Surrogate-model predictions for possibly hypothetical materials (not simulated directly)

ML-r2SCAN+rVV10 gives melt-quenched amorphous Ga₀.₆₇Si₀.₃₃O₁.₆₇ (remark: a learned potential made the glass) a density of 4.00 g/cm³. ML-r2SCAN+rVV10 with HSE06 band edges predicts that I4/mcm Ta2Si(112) on P-4m2 InGaSb2(100) [zincblende (110)] (remark: this method failed a lab check) has an electron barrier of 0.02 eV. ML-hybrid DFT (HSE06) gives Sr₃IrC₃N₃(1 0 0) surface (Fmm2) (from the bulk band edges) an ionization energy of 2.70 eV. ML-DFT-PBEsol predicts that ScO (scandium monoxide) (Pmmn) has a shear modulus of 57 GPa. ML-DFT (r2SCAN) gives Ga₃CoY₂ (Cm) a phonon-limited resistivity at 300 K of 72 μΩ cm. ML-PBEsol with spin–orbit coupling predicts that Rh6Bi5B2 (P-62m) has a phonon-limited resistivity at 300 K of 38.0 μΩ cm. an ML model of the study of adsorption in HSE06+D4 (starting from r2SCAN's structures) predicts that Hf₆N₅(0 0 1) surface (C2/m) has an adsorption energy of H by HSE06+D4 of -1.44 eV. ML-r2SCAN+rVV10 gives R3̄m MgB₉N(0001) with a C2/m NbSb₂(101̄) overlayer (remark: this method failed a lab check) a work of separation of 1.48 J/m². ML-DFT (r2SCAN) predicts that Ni4B3 on GaP(001) has an interface energy of 1.19 J/m². ML-DFT (r2SCAN) predicts that NiInGe (F-43m) has a shear modulus of 39.0 GPa. ML-r2SCAN+rVV10 gives bilayer ScOCl (remark: this method failed a lab check) a work of separation of 0.209 J/m². ML-DFT (r2SCAN) gives NbHf₂C₂(1 0 1̄) surface (C2/m) a work function of 3.63 eV. ML-r2SCAN with HSE06 band edges predicts that a Ti antisite on the Si site (TiSi) in TiSi₂O₆ (P4₃2₁2) (remark: further charges may be stable) has a transition level above valence band (+1/0) of 0.76 eV. ML-r2SCAN+rVV10 with HSE06 band edges predicts that P21/m HfSe3(10-1) on I-42d AgInSe2(101) has a valence offset (film less substrate) of 0.49 eV. ML-DFT (r2SCAN) predicts that In₃Ag₅Cs₂(1 2 2) surface (Ibam) has a surface energy of 0.40 J/m2. ML-r2SCAN+rVV10 with HSE06 band edges predicts that a film of Re(0001) on diamond-structured C(111) has an electron barrier of 4.06 eV.